Estimates for ideal, clean interfaces

At the ML-predicted r²SCAN+rVV10 level, cubic V3Ge(100) on fcc Cu(100) shows a work of separation of 3.19 J/m².
According to ML-predicted r²SCAN+rVV10, tetragonal Ti5Te4(100) on X1-La2SiO5(10-1) (remark: this method failed a lab check: work of separation) has a work of separation of 0.6 J/m².